Estimated by a model fitted to DFT

formula, method, remark, result
Ti₃AlC(100) on top of TiRu(100), ML-estimated r2SCAN+rVV10, -, separation work 6.19 J m⁻²
La(001) on MgF2(100) (rutile structure), ML-estimated r2SCAN+rVV10, this method failed a lab check: a work of adhesion's change between two substrates, ideal work of separation (W_sep) 0.51 J m⁻²
NbGa₃(001) on top of Mg₂Si(111), ML-estimated r2SCAN+rVV10, this method failed a lab check: work of separation, separation work 1.54 J m⁻²
Au(110) on top of SrNiF₆(112̄0), ML-estimated r2SCAN+rVV10, this method failed a lab check: work of separation, separation work 1.21 J m⁻²
Zr(101̄1) on top of GaSe(0001) [P6₃/mmc], ML-estimated r2SCAN+rVV10, this method failed a lab check: work of separation, separation work 1.64 J m⁻²
Bi₂Te₂S(0001) on top of YNbO₄(010), ML-estimated r2SCAN+rVV10, -, separation work 0.28 J m⁻²
PtSn₂(111) on top of HfN(100), ML-estimated r2SCAN+rVV10, -, separation work 1.5 J m⁻²
MgWO₄(110) on top of Li₂O(111), ML-estimated r2SCAN+rVV10, -, separation work 0.65 J m⁻²
R-3m PtTe(0001) on P4mm BaTiO3(100), ML-estimated r2SCAN+rVV10, this method failed a lab check: work of separation, separation work 0.55 J m⁻²
Li₃Sb(111) on top of SrMg₂Sb₂(0001), ML-estimated r2SCAN+rVV10, -, separation work 1.19 J m⁻²
Ti₅Si₃(101̄0) on top of Fe₃Al₂Si₄(010), ML-estimated r2SCAN+rVV10, -, separation work 3.69 J m⁻²
NbB₂(101̄1) on top of LaCuO₃(112̄0), ML-estimated r2SCAN+rVV10, -, separation work 3.1 J m⁻²
BaO-terminated BaZrO₃(001)/CoAl(110) interface, ML-estimated r2SCAN+rVV10, this method failed a lab check: a work of adhesion's change between two substrates, ideal work of separation (W_sep) 0.83 J m⁻²
Os(101̄0) on top of Al(110), ML-estimated r2SCAN+rVV10, -, separation work 4.05 J m⁻²
GaN(112̄0)/Au(001) interface, ML-estimated r2SCAN+rVV10, this method failed its lab check, ideal work of separation (W_sep) 1.46 J m⁻²
Ir(110) on top of cubic La(100), ML-estimated r2SCAN+rVV10, -, separation work 4.54 J m⁻²